Estimates, from a fitted model

Columns: ML-estimated band gap [eV]; ML-estimated average atomic volume [Å³]; ML-estimated polycrystalline Young's modulus [GPa]
Ge2.5Hf0.5N4: 3.1 12.35 233
Bi3Ag6NaTe8: 0.43 28.7 32.3
KEuSiSe4: 1.4 28.1 30.3
PbGe0.04P0.96S3 (P21/c, No. 14): 2.5 23.0 38.1
Te4Al8B15: 1.9 13.27 210
SnAg2SrTe4: 0.77 31.2 32.1
Fe2Rb3Cl7: 3.2 27.3 25.9
SnAg4Se4: 1.1 24.3 28.4
Cs3Zr2As4.2P0.8O18 (Cc, No. 9): 4.9 17.14 73
AlSiTe (R-3m, No. 166): 1.7 26.4 54
SrMgV2O7: 2.9 13.23 95
Nd1.9La0.1HfS5: 1.6 21.1 107
Sr2Sb0.02Bi1.98Se3O2: 1.3 24.5 57
V3Ba3ClO10: 3.0 17.20 60
InSrClO2: 3.6 17.38 94
Cs3Nb1.25V0.75AsS11: 1.7 28.2 23.0
Tl0.9In0.8Sn0.2Se2: 1.7 28.4 33.4
GaInTlK5Se6: 2.3 31.1 25.3
Bi2Se0.84W0.16O6 (Pca21, No. 29): 3.1 14.43 77
CoTa0.08Nb1.92O5.85N0.1: 2.4 11.34 185
CaCoNSb2H3O10: 2.7 10.88 83
SnScKS4: 2.1 25.5 42.0
Ba0.1Ca0.9O: 6.2 14.67 169
W3InBr3Cl4 (P31c, No. 159): 2.4 27.7 21.2
CuMnSm2O6 (P21/c, No. 14): 1.2 11.40 171
HfRb2Br6: 4.0 33.9 18.2
Ge0.04Pb0.96Se0.9S0.1: 0.26 28.3 65
As2Co2Se2O11: 3.5 12.82 82
Ni17Ca12O29 (F-43m, No. 216): 3.5 10.89 198
In6Ba7Al2O19: 3.2 15.95 117
Na1.97Rb0.03HgI4 (I-4): 2.9 40.4 9.7
Pb0.3Sn0.7Se0.11Te0.89: 0.11 31.7 60